Na₂O₁₇Tc₂Ti₆ in P3m1, No. 156 by ML-DD-r²SCANH → estimated band gap 2.7 eV
Al₂Gd₆S₁₃SeTi in P1, No. 1 by ML-HSE06+D3 → estimated band gap 2.2 eV
TlZn2OsO6 in P1 by ML-hybrid DFT (HSE06) → estimated band gap 1.5 eV
MoNb₂O₈ in P1, No. 1 by ML-hybrid DFT (HSE06) → estimated band gap 3.2 eV
CaN₂Ta in Fd-3m, No. 227 by ML-hybrid DFT (HSE06) → estimated band gap 0.0 eV
As₂LiO₈Sb in R3, No. 146 by ML-DD-r²SCANH with spin-orbit coupling → estimated band gap 5.9 eV
Mo₂O₄Se₂W in R3m, No. 160 by ML-HSE06+D3 → estimated band gap 1.3 eV
Na6CoS4 in P63mc by ML-GW (G0W0@r²SCAN) → estimated band gap 3.1 eV
Ba₃Ge₂Mn in Ibam, No. 72 by ML-hybrid DFT (HSE06) → estimated band gap 0.2 eV
AgCoIrO₄ in Imma, No. 74 by ML-hybrid DFT (HSE06) → estimated band gap 0.6 eV
AuCa₇Ce₈H₄₈Mo₈ in R3m, No. 160 by ML-hybrid DFT (HSE06) → estimated band gap 0.2 eV
BrCl₂Na₃ in P-3m1, No. 164 by ML-hybrid DFT (HSE06) → estimated band gap 5.7 eV
Ca₂Cl₆Hg in C2/m, No. 12 by ML-hybrid DFT (HSE06) → estimated band gap 4.0 eV
CaMgNi₂Si₂ in P-3m1, No. 164 by ML-hybrid DFT (HSE06) → estimated band gap 0.0 eV
NiTe2AsPd in Immm by ML-hybrid DFT (HSE06) → estimated band gap 0.0 eV
CaLa₂O₄ in Pnma, No. 62 by ML-hybrid DFT (HSE06) → estimated band gap 4.6 eV
Na3WO4Cl in P4/nmm by ML-hybrid DFT (HSE06) → estimated band gap 6.2 eV
Mg₃PSb in P6₃cm, No. 185 by ML-HSE06+D3 → estimated band gap 1.5 eV
C₂₀H₁₀Cl₂N₂O₂ in P-1, No. 2 by ML-hybrid DFT (HSE06) → estimated band gap 2.5 eV
AlGaS₈Sb₂ in P222, No. 16 by ML-hybrid DFT (HSE06) → estimated band gap 2.3 eV
Mg₂Mo₃S₁₂Tm₅ in P4/mmm, No. 123 by ML-hybrid DFT (HSE06) (remark: 4f levels left out) → estimated band gap 0.1 eV
ordered Mg₀.₅Zn₀.₅Br₂ in C2/m, No. 12 by ML-hybrid DFT (HSE06) → estimated band gap 4.6 eV
Zn2In2TeS4 in P-3m1 by ML-HSE06+D3 → estimated band gap 0.2 eV
F₆GeSn₂ in P-1, No. 2 by ML-hybrid DFT (HSE06) → estimated band gap 4.4 eV